ML-r2SCAN gives Si4 Ta3 Zr2 [P2_1/c] a ρ(300 K) of 34 μΩ-cm.

ML-PBEsol gives Ca1 Li1 P4 Sc4 [P4/nmm] a ρ(300 K) of 31 μΩ-cm.

ML-r2SCAN predicts that As3 Ge20 La32 P1 [P4/mmm] has a ρ(300 K) of 207 μΩ-cm.

ML-PBEsol gives LuVFe2GeB2 [Pm] a ρ(300 K) of 75 μΩ-cm.

ML-r2SCAN gives orthorhombic Y3Ge5 a ρ(300 K) of 128 μΩ-cm.

ML-r2SCAN predicts that Dy1 Fe1 Tc1 [Imma] has a ρ(300 K) of 49 μΩ-cm.

ML-r2SCAN predicts that N5 Pu1 Sn5 [C2/m] has a ρ(300 K) of 72 μΩ-cm.

ML-r2SCAN predicts that Cu2 Ga1 Y1 [P6_3/mmc] has a ρ(300 K) of 25 μΩ-cm.

ML-r2SCAN predicts that Al2 Ga1 Pt3 Rh3 [P4/mmm] has a ρ(300 K) of 16 μΩ-cm.

ML-r2SCAN gives Al1 Ba1 Mg3 [P2_1/m] a ρ(300 K) of 52 μΩ-cm.

ML-r2SCAN predicts that Ga5 La2 Pd10 Sc3 [F-43m] has a ρ(300 K) of 85 μΩ-cm.

ML-PBEsol predicts that Co1 Sn2 Y1 [P3m1] has a ρ(300 K) of 55 μΩ-cm.